Output of a DFT surrogate for real and hypothetical materials:

## a-Hf–Zr–Y–O (16.3 at.% Hf, 10.1 at.% Zr, 8.3 at.% Y and 65.3 at.% O)
ML-r2SCAN+rVV10 results
remark: a learned potential made the glass
mass per unit volume: 7.34 g/cm³